# Estimates from a network trained on simulations for possibly hypothetical materials (not calculations)

* orthorhombic F5HfRb in Cmce, Rb_i center, at the allowed chemical potentials that minimize its formation energy: ML-r2SCAN with HSE06 band edges (remark: further charges may be stable) ΔHf (EF = E_VBM + Eg/2) -0.19 eV
* amorphous GaGeTeSe (atomic ratio Ga:Ge:Te:Se = 15:19:39:27): an ML model of a learned potential density (d) 4.99 g/cm3